Predictions of a model fitted to DFT (not calculations)

compound	method	remark	result
crystalline PtCaN2 on amorphous HfO2	ML-r²SCAN	a learned potential made the glass; this method failed a lab check	effective gate work function φm,eff 3.9 eV
a-Sn0.77Ba0.18Ti0.05Ox	ML-r²SCAN	a learned potential made the glass	ε(0) 14